Surrogate-model predictions

cubic C(110) grown on tetragonal RbAlF4(001) by estimated r²SCAN+rVV10 → interface separation energy 0.3 J/m^2
monoclinic HfTe3(001) grown on monoclinic Ba2ZnO3(001) by estimated r²SCAN+rVV10 (remark: this method failed a lab check: work of separation) → interface separation energy 0.5 J/m^2
monoclinic Ir4Si5(001) grown on trigonal SiTe2(01-11) by estimated r²SCAN+rVV10 → interface separation energy 1.6 J/m^2
rhombohedral PtTe(0001) grown on trigonal Ac2O3(0001) by estimated r²SCAN+rVV10 (remark: this method failed a lab check: work of separation) → interface separation energy 1.2 J/m^2